{"compound": "(001) ordered Rb₀.₅K₀.₅Li₃SiO₄ surface", "space_group": "No. 12", "system": "from the bulk band edges", "method": "ML-hybrid DFT (HSE06)", "VBM depth below vacuum [eV]": 4.95}